Note: every value here is a machine-learned estimate of the named method's result; none was calculated or measured. Some random noise has been added.

Q: What is the estimated r2SCAN interfacial work of separation for Mo(110) deposited over 1/4 ML of P on TaN(001) (rock salt structure) (remark: not checked against measurements)? A: 2.0 J/m².
Applied to a layer of Ca(001) on a substrate of WC-ended W2C(110) (ζ-Fe2N structure) with 3.3 O atoms per square nanometre sandwiched between them (remark: not checked against measurements), estimated r2SCAN gives the relaxed separation work (lower of the values for leaving the impurity on the film or on the substrate) as 1.9 J/m².
Estimated r2SCAN predicts the relaxed interfacial work of separation for Au(111) on fluorite-type NiSi2(110) with Al impurities at 1.2e15 cm⁻² where the two meet (remark: not checked against measurements) to be 1.83 J/m2.
Estimated r2SCAN+rVV10 predicts the relaxed adhesion energy (work per area to split the interface, minimized over which surface keeps the impurity) for a film of TiAl(101) on TaB(111) (CrB structure) with S impurities at 4.3e14 cm⁻² at the interface (remark: this method has passed no lab check, and failed one on pairs that react) to be 2.2 J/m².
Estimated r2SCAN predicts the work of separation after relaxation for an interface holding 8.3 atoms/nm² of C between Ce(111) and Sr-ended orthorhombic perovskite-type SrHfO3(101) (remark: not checked against measurements) to be 1.18 J/m2.
The entry for the Os(0001)/PdCoO2(01-12) (delafossite structure) stack with an amount of B equivalent to 0.75 ML between the layers (remark: not checked against measurements) records the estimated r2SCAN work of separation (relaxed, with the impurity staying on whichever surface gives the lower energy) as 2.5 J/m².
For the relaxed work of separation (cost per unit area of detaching the film, with the impurity on the more favourable face) of a film of Ag(001) on wurtzite-type ZnO(10-10) with C at 0.58 monolayer coverage at the interface (remark: this method failed a lab check: a work of adhesion's change between two substrates), estimated r2SCAN+rVV10 yields 0.4 J/m2.
At the estimated r2SCAN+rVV10 level, the relaxed adhesion energy (work per area to split the interface, minimized over which surface keeps the impurity) for In(101) bonded to TaN(10-10) (tungsten carbide structure) with 8.9 atoms of F per square nanometre in between (remark: this method has passed no lab check, and failed one on pairs that react) is about 1.3 J/m2.
When B-ended aluminium diboride-type ZrB2(0001) covered first with S at a dose of 7.7e14 cm^-2 and then with Na(110) (remark: this method has passed no lab check, and failed one on pairs that react) is treated with estimated r2SCAN+rVV10, the work of separation (relaxed, with the impurity staying on whichever surface gives the lower energy) is 0.61 J/m2.
For the Ag(001)/ζ-Fe2N-type W2C(111) junction incorporating C impurities at 1.1e15 cm⁻² (remark: this method has passed no lab check, and failed one on pairs that react), the estimated r2SCAN+rVV10 relaxed adhesion energy (work per area to split the interface, minimized over which surface keeps the impurity) is about 1.55 J/m².
Density functional theory with estimated r2SCAN puts the relaxed separation work (lower of the values for leaving the impurity on the film or on the substrate) for In(101) on Ta-ended ε-Fe2N-type Ta2N(0001) with B at an areal density of 9.1 nm^-2 between them (remark: not checked against measurements) at about 2.17 J/m².
When the NiAl(110)/MnP-type NiSi(111) junction incorporating 5.3 Ti atoms per square nanometre (remark: not checked against measurements) is treated with estimated r2SCAN, the work of separation is 2.27 J/m2.
Result for rock salt-type MgO(001) covered first with Zr at a coverage of 0.58 ML and then with Cr(110) (remark: this method failed a lab check: a work of adhesion's change between two substrates), estimated r2SCAN+rVV10 level, work of separation: about 0.8 J/m².
The estimated r2SCAN value of the impurity-modified work of separation for Ti-ended Ti2AlC(0001) (211 MAX structure) coated with TiN(001), with P at a coverage of 0.14 ML at the boundary (remark: not checked against measurements) is 0.6 J/m2.
The entry for Sn(100) in contact with W-ended WC(0001) (tungsten carbide structure) across an interface containing an amount of Cl equivalent to 1/2 ML (remark: this method has passed no lab check, and failed one on pairs that react) records the estimated r2SCAN+rVV10 relaxed work of adhesion as 0.9 J/m2.
